ML-DFT-r2SCAN gives B₁₆Co₇Sc₁₁Zr in #38 a lowest principal unscreened plasma frequency of 1.41 eV.
ML-DFT-r2SCAN predicts that BaMg2PdZn in P4/mmm has a lowest principal unscreened plasma frequency of 3.39 eV.
ML-DFT-r2SCAN predicts that Sr2Ga2Al3 in C2/m has a lowest principal unscreened plasma frequency of 2.88 eV.
ML-DFT-r2SCAN predicts that Ag₂Cu₃Zn₈ in #65 has a lowest principal unscreened plasma frequency of 6.81 eV.
ML-DFT-r2SCAN predicts that CuPt₆Yb₂ in #38 has a lowest principal unscreened plasma frequency of 2.25 eV.
ML-DFT-r2SCAN predicts that YMnGe in Pnma has a lowest principal unscreened plasma frequency of 1.45 eV.
ML-DFT-r2SCAN predicts that Ce₁₆Fe₂Pb₇Ru₁₄Sn in #111 has a lowest principal unscreened plasma frequency of 1.18 eV.
ML-r2SCAN+rVV10 gives CsGe₄Ir₄Y in #123 a lowest principal unscreened plasma frequency of 2.11 eV.
ML-DFT-r2SCAN predicts that BS₅Sc₆ in #12 has a lowest principal unscreened plasma frequency of 4.03 eV.
ML-DFT-r2SCAN gives Ag₂SiTl in #123 a lowest principal unscreened plasma frequency of 5.64 eV.
ML-DFT-r2SCAN gives Ga₅Mg₂Zn₅ in #12 a lowest principal unscreened plasma frequency of 6.87 eV.
ML-DFT-r2SCAN gives ZnSc8Al6 in P-3 a lowest principal unscreened plasma frequency of 1.99 eV.